# Approximate values from a learned model for possibly hypothetical materials (not simulated directly)

GaN–a-Tm₂S₃ interface by ML-r2SCAN with hybrid band edges (remark: a learned potential made the glass; this method failed a lab check; 4f levels left out) -> CBO (Tm₂S₃ − GaN) 0.91 eV
tetragonal SmNi₂B₂C in I4/mmm by ML-r²SCAN -> α_V/3 at 300 K 8.2 ppm/K
rhombohedral Na₂Sr(SO₄)₂ in R3̄m by ML-r²SCAN -> α_V/3 at 300 K 24.7 ppm/K
CoAl(110) coating on GeO₂(110) (rutile type) by ML-r2SCAN+rVV10 with HSE06 band edges -> Schottky barrier Φ_n 0.74 eV
interface of InGaAs (In fraction 0.5) with In₀.₅Al₀.₅As₀.₉₃₇₅Sb₀.₀₆₂₅ (substrate: InP(001)) by ML-HSE06 with spin–orbit coupling (remark: this method failed a lab check) -> CBO (In₀.₅Al₀.₅As₀.₉₃₇₅Sb₀.₀₆₂₅ − In₀.₅Ga₀.₅As) 0.47 eV
amorphous P₀.₅₁Si₀.₄Ge₀.₀₉O₂.₂₅₅ by ML-r2SCAN+rVV10 (remark: a learned potential made the glass) -> Young's modulus of elasticity 57 GPa
tetragonal Ag₂BeSiS₄ in I4̄, Mn(Be), under the most favorable growth conditions for the defect by ML-r2SCAN with HSE06 band edges (remark: further charges may be stable) -> formation energy with the Fermi level at midgap -0.08 eV
triclinic Si₁₄H₁₅Cl₂N₃Zn in P1̄ by ML-r2SCAN+rVV10 -> average electron effective mass 2.03 m₀
TiN(001) coating on olivine-type BeAl₂O₄(101) by ML-r2SCAN+rVV10 (remark: this method failed a lab check) -> work of separation (WoS) 1.32 J/m^2
monoclinic Y₅Cu₄Au in C2/m by ML-r²SCAN -> E_f -0.32 eV per atom
rhombohedral RbLuSe₂(0001) contacted by cubic YZn(100) by ML-r2SCAN+rVV10 with HSE06 band edges (remark: this method failed a lab check) -> Schottky barrier Φ_n 2.70 eV
rhombohedral TlGdTe₂(0001) surface in R3̄m, from the bulk band edges by ML-r2SCAN+rVV10 -> ionisation energy 3.40 eV